These calculated values have been blurred a little, so none is exact

beta-silicon nitride, nearest-neighbor C(Si)–O(N) pair / approximate HSE06 (remark: some electrons of C_Si–O_N(-3) may be the host's own; the host may rearrange around O_N(-1)) / association energy (energy released on pairing) for (C(Si)-O(N))^{3-} from C(Si)^{2-} + O(N)^{1-} 1.43 eV
2H-aluminum nitride, nearest-neighbor B(Al)–B(Al) pair / approximate HSE06 / association energy (energy released on pairing) for (B(Al)-B(Al))^{1+} from B(Al)^{0} + B(Al)^{1+} 0.74 eV